{"formula": "P(010) [Cmce]/Ge₂ON₂(010) [Cmc2₁] heterointerface", "xc": "ML-r²SCAN+rVV10 with HSE06 band edges", "valence band offset of P with respect to Ge₂ON₂ [eV]": 2.69}
{"formula": "a-Hf-Y-O (cation ratio Hf:Y = 74:26)", "xc": "ML-r²SCAN+rVV10", "remark": "a learned potential made the glass", "per-atom formation energy [eV/atom]": -3.77}
{"formula": "CuAl(001) [C2/m]/TaON(100) [P2₁/c] contact", "xc": "ML-r²SCAN+rVV10 with HSE06 band edges", "remark": "this method failed a lab check", "electron barrier height [eV]": 0.32}
{"formula": "monoclinic SrTi(AsO₄)₂", "sg": "C2/m", "xc": "ML-HSE06", "ε_∞": 3.32}
{"formula": "V(110)–trigonal boria-type B₂O₃(011̄1) interface", "xc": "ML-r²SCAN+rVV10 with HSE06 band edges", "electron barrier height [eV]": 3.23}
{"formula": "amorphous germanium-silicon-tellurium-selenium (38 at.% Ge, 14 at.% Si, 26 at.% Te and 22 at.% Se)", "xc": "an ML model of a learned potential", "density ρ [g/cm^3]": 4.56}
{"formula": "In0.1875Al0.125Ga0.6875As/In0.125Al0.6875Ga0.1875As on GaAs(001)", "xc": "ML-HSE06 + SOC", "remark": "this method failed a lab check", "conduction band offset of In₀.₁₂₅Al₀.₆₈₇₅Ga₀.₁₈₇₅As with respect to In₀.₁₈₇₅Al₀.₁₂₅Ga₀.₆₈₇₅As [eV]": 0.31}
{"formula": "orthorhombic zirconium aluminum carbide Zr₅Al₃C₂", "sg": "Cmcm", "xc": "ML-r²SCAN", "free-carrier plasma frequency [eV]": 2.84}
{"formula": "tetragonal silver zinc gallium selenide AgZn₂GaSe₄", "sg": "I4̄2m", "case": "gallium-site cobalt (Co_Ga), at the defect's most favorable μ limit", "xc": "ML-r²SCAN with HSE06 band edges", "remark": "further charges may be stable", "defect formation energy at mid-gap [eV]": 0.40}
{"formula": "junction between AlAsP (P fraction 0.0625) and Ge on GaAs(001)", "xc": "ML-HSE06 + SOC", "remark": "this method failed a lab check", "conduction band offset of Ge with respect to AlAs₀.₉₃₇₅P₀.₀₆₂₅ [eV]": 0.04}
{"formula": "Te(101̄0) [P3₁21]/Rb₃AuO(110) [Pm3̄m] heterointerface", "xc": "ML-r²SCAN+rVV10 with HSE06 band edges", "valence band offset of Te with respect to Rb₃AuO [eV]": 0.19}
{"formula": "hexagonal molybdenum iron oxide Mo₂Fe₂O", "sg": "P6₃/mmc", "xc": "ML-r²SCAN", "shear modulus G [GPa]": 87}
{"formula": "SnO₂(110) [P4₂/mnm] grown on Mo₅Si₃(110) [I4/mcm]", "xc": "ML-r²SCAN+rVV10", "remark": "this method failed a lab check", "work of interfacial separation [J m-2]": 2.57}
{"formula": "monoclinic rhodium molybdenum oxide Rh₂Mo₃O₁₂", "sg": "P2₁/c", "case": "rhodium-on-molybdenum antisite defect (Rh_Mo)", "xc": "ML-r²SCAN with HSE06 band edges", "remark": "further charges may be stable", "(0/1-) level relative to the valence band maximum [eV]": 1.45}
{"formula": "a-Si-Ti-Al-O (cation ratio Si:Ti:Al = 42:38:20)", "xc": "an ML model of a learned potential", "density ρ [g/cm^3]": 2.87}
{"formula": "monoclinic zirconium titanium antimonide ZrTiSb₄", "sg": "Cm", "case": "(201̄) face", "xc": "ML-RPBE", "RPBE-calculated adsorption energy E_ads for CO [eV]": -0.76}
{"formula": "tetragonal zirconium manganese arsenide ZrMnAs", "sg": "I4/mmm", "xc": "ML-r²SCAN", "shear modulus G [GPa]": 70}
{"formula": "junction between In₀.₁₈₇₅Al₀.₁₂₅Ga₀.₆₈₇₅As₀.₇₅P₀.₂₅ and In₀.₃₇₅Al₀.₅Ga₀.₁₂₅P on InP(001)", "xc": "ML-HSE06 + SOC", "remark": "this method failed a lab check", "conduction band offset of In₀.₃₇₅Al₀.₅Ga₀.₁₂₅P with respect to In₀.₁₈₇₅Al₀.₁₂₅Ga₀.₆₈₇₅As₀.₇₅P₀.₂₅ [eV]": 0.22}
{"formula": "tetragonal Mg₂CdSiSn₃RuAu₂", "sg": "P4/mmm", "xc": "ML-HSE06", "estimated band gap E_g [eV]": 0.00}
{"formula": "MnPt2Ga2", "sg": "Pmmn", "xc": "ML-r²SCAN", "free-carrier plasma frequency [eV]": 4.99}
{"formula": "junction between β-(Al₀.₇₅Ga₀.₂₅)₂O₃ and β-(Al₀.₇₅In₀.₂₅)₂O₃ on β-Al₁.₅Ga₀.₅O₃(2̄01)", "xc": "an ML model of a dielectric-dependent hybrid + SOC", "remark": "this method failed a lab check", "valence band offset of β-Al₁.₅Ga₀.₅O₃ with respect to β-Al₁.₅In₀.₅O₃ [eV]": -0.44}
{"formula": "tetragonal Mg₃HfZn₄ intermetallic", "sg": "P4/mmm", "xc": "ML-r²SCAN", "bulk elastic modulus [GPa]": 71}
{"formula": "junction between Mg₀.₁₂₅Cd₀.₁₈₇₅Zn₀.₆₈₇₅O and CdZnO (Cd fraction 0.1875) on ZnO(0001)", "xc": "ML-HSE06 + SOC", "remark": "this method failed a lab check", "conduction band offset of Cd₀.₁₈₇₅Zn₀.₈₁₂₅O with respect to Mg₀.₁₂₅Cd₀.₁₈₇₅Zn₀.₆₈₇₅O [eV]": -0.18}
{"formula": "amorphous As54Sc46 oxynitride with 34% N", "xc": "ML-r²SCAN", "remark": "a learned potential made the glass", "ΔE_form [eV/atom]": -2.07}